Machine-learning estimates, not calculations

Formula  System  Method  Binding energy of the pair in charge state -2 [eV]
baddeleyite-type HfO2  substitutional nitrogen on the oxygen sublattice next to a vacancy on the oxygen site  ML-predicted HSE06  -0.17